Estimated by a model fitted to DFT

When a defect pair of zinc incorporated on the cerium sublattice and the hydrogen interstitial in ceria (CeO2) (space group Fm-3m) is calculated with ML-predicted HSE06 hybrid DFT, the E_bind (energy cost of separating the pair) for Zn_Ce′′ + H_i^• → (Zn_Ce–H_i)′ is 1.09 eV.
We ran ML-HSE06 hybrid DFT on a defect pair of selenium incorporated on the silicon sublattice and the cobalt interstitial in 3C-SiC (remark: shallow levels aren't counted) and found that its (+/0) defect level below the bottom of the conduction band is 0.21 eV.